Surrogate-model predictions

monoclinic HfO2 (P21/c), Ta substituting for Hf next to a Li atom at an interstitial site by ML-estimated HSE06 -> binding energy, neutral complex from neutral partners 0.82 eV